Output of a DFT surrogate for possibly hypothetical materials (not simulated directly).

Within ML-DFT (r2SCAN), YAlSi₂ (No. 63) is found to have an elastic constant (C33) of 161 GPa.
Within ML-DFT (r2SCAN), Ca2CuGe3 (Pmm2) is found to have an elastic constant (C33) of 151 GPa.
Within ML-DFT (r2SCAN), AuCaGa2Al (I-4m2) is found to have an elastic constant (C33) of 138 GPa.
Cu₄I₂BrCl (No. 6) was studied in ML-DFT (r2SCAN), where its elastic constant (C33) equals 43 GPa.
FeRh₄Au₃ (No. 123) was studied in ML-DFT (r2SCAN), where its elastic constant (C33) equals 230 GPa.
C₅H₈ClBiN₂OS (No. 2) was studied in ML-r2SCAN+rVV10, where its elastic constant (C33) equals 27 GPa.
Ni₂TaBiO₆ (No. 146) was studied in ML-r2SCAN+U and HSE06, where its elastic constant (C33) equals 187 GPa.
Cd₃Al₄O₉ (No. 35) was studied in ML-DFT (r2SCAN), where its elastic constant (C33) equals 188 GPa.
Within ML-r2SCAN+U, Co3Ta(PO4)4 (I-4m2) is found to have an elastic constant (C33) of 240 GPa.
Lu₂CoGa₃ (No. 164) was studied in ML-DFT (r2SCAN), where its elastic constant (C33) equals 174 GPa.
Within ML-DFT (r2SCAN), B6SnTe2 (P-62m) is found to have an elastic constant (C33) of 92 GPa.
Within ML-DFT (r2SCAN), Al₃Ni₁₆Bi₉B₈ (No. 123) is found to have an elastic constant (C33) of 125 GPa.
Sc3RuPt2Sn3 (P-62m) was studied in ML-DFT (r2SCAN), where its elastic constant (C33) equals 152 GPa.
GaPd₂Cu₂ (No. 127) was studied in ML-DFT (r2SCAN), where its elastic constant (C33) equals 208 GPa.
LaNiRhP₂ (No. 129) was studied in ML-DFT (r2SCAN), where its elastic constant (C33) equals 241 GPa.
Within ML-DFT (r2SCAN), Sc₂SnSeO₈ (No. 65) is found to have an elastic constant (C33) of 410 GPa.